compound & theory & remark & formation energy [eV atom⁻¹] \\
\hline
glassy (Al$_2$O$_3$)$_{0.658}$(HfO$_2$)$_{0.256}$(Ta$_2$O$_5$)$_{0.051}$(SiO$_2$)$_{0.034}$ & ML-r2SCAN+rVV10 & a learned potential made the glass & -3.3 \\
amorphous Si63Nb37 oxide & ML-r2SCAN+rVV10 & a learned potential made the glass & -2.9 \\
amorphous Ni65Ti17Hf18 & ML-r2SCAN & a learned potential made the glass & -0.3 \\
glassy (La$_2$O$_3$)$_{0.53}$(Al$_2$O$_3$)$_{0.47}$ & ML-r2SCAN+rVV10 & a learned potential made the glass & -3.5 \\
melt-quenched amorphous W$_{56}$Ni$_{19}$B$_{10}$P$_{15}$ & ML-r2SCAN & a learned potential made the glass & 0.1 \\
glassy B$_{82}$P$_{18}$ & ML-r2SCAN & a learned potential made the glass & 0.0 \\
amorphous Ge34Sb15Sn9Se42 & ML-r2SCAN+rVV10 & a learned potential made the glass & -0.1 \\
amorphous Si74Y15Al11 oxide & ML-r2SCAN+rVV10 & a learned potential made the glass & -3.1 \\
glassy (Al$_2$O$_3$)$_{0.331}$(SiO$_2$)$_{0.529}$(Y$_2$O$_3$)$_{0.11}$(B$_2$O$_3$)$_{0.029}$ & ML-r2SCAN+rVV10 & a learned potential made the glass & -3.2 \\
glassy (ZrO$_2$)$_{0.59}$(ZnO)$_{0.41}$ & ML-r2SCAN+rVV10 & a learned potential made the glass & -3.0 \\
glassy (Al$_2$O$_3$)$_{0.274}$(HfO$_2$)$_{0.484}$(ZrO$_2$)$_{0.242}$ & ML-r2SCAN+rVV10 & a learned potential made the glass & -3.5 \\
glassy Ge$_{34}$Sb$_{21}$Te$_{29}$Se$_{16}$ & ML-r2SCAN+rVV10 & a learned potential made the glass & 0.0 \\